The numbers that follow are not calculations or measurements: all are machine-learned estimates of what the specified method would give. Some random noise has been added.

In the ML-predicted HSE06 description of the first-neighbour pair formed by the Cu-on-Si substitution and an extra Ti atom between lattice sites in silicon, the pairing energy (isolated neutral defects minus neutral pair, positive if bound) is 2.80 eV.
With exchange and correlation described by ML-predicted HSE06, the neutral binding energy (referenced to the two isolated neutral defects, positive if pairing is favoured) for F occupying one Ge site paired with Na substituting for Ge at nearest-neighbour distance in SiGe (F-43m) is about 3.1 eV.
With exchange and correlation described by ML-predicted HSE06, the full dissociation energy (cost of separating the cluster into a vacancy and individual dopants, all neutral) for a complex of one vacancy and one S and three Be on adjoining lattice sites in Si (Fd-3m) is 7.5 eV.
Next is the Mn_i defect trapped by the Sn3V cluster in Si (remark: all defects neutral), where ML-predicted HSE06 puts the interstitial-to-cluster binding energy at 2.29 eV.
In this work, the pair binding energy for Nb at a site normally held by Ge paired with Bi on the Si sublattice at nearest-neighbour distance in SiGe (F-43m) (remark: all defects neutral) at the ML-predicted HSE06 level is 1.32 eV.
For Cr at an interstitial site immediately neighbouring Zr occupying one Si site in Si (Fd-3m), the neutral complex binding energy expected from ML-predicted HSE06 is 1.3 eV.
We report the ML-predicted HSE06 attachment energy (one extra neutral interstitial joining a neutral cluster, positive if bound) for one Ag atom in an interstitial position bound to a vacancy whose nearest neighbours include four Al in Si as 2.44 eV.
For a complex of interstitial Hf and La substituting for Si at nearest-neighbour separation in Si (Fd-3m) (remark: all defects neutral), the defect-pair binding energy at the ML-predicted HSE06 level of theory is 2.8 eV.
Our ML-predicted HSE06 estimate of the neutral complex binding energy for Cd at a site normally held by Si with the Mg_Si substitutional defect as its nearest neighbour in Si is about 1.28 eV.
For Ge (Fd-3m) with substitutional H sitting right next to Al substituting for Ge (remark: all defects neutral), ML-predicted HSE06 gives the pairwise binding energy as 0.85 eV.
ML-predicted HSE06 | a complex of one vacancy and one B on adjoining lattice sites in germanium with interstitial Zn attached | neutral-interstitial binding energy | 4.50 eV
In ML-predicted HSE06, the total complex binding energy (summed formation energies of the neutral constituents minus that of the neutral cluster) associated with a monovacancy with four C substituted in its first shell in silicon is 2.07 eV.
ML-predicted HSE06 puts the interstitial-to-cluster binding energy for Co at an interstitial site added to a vacancy whose nearest neighbours include two P in Ge (Fd-3m) (remark: all defects neutral) at 3.69 eV.
In ML-predicted HSE06, the pair stabilization energy (energy saved by combining two neutral defects into a neutral complex) associated with a single Ge vacancy as a nearest neighbour of a substitutional Cr atom in Ge (Fd-3m) is 1.52 eV.
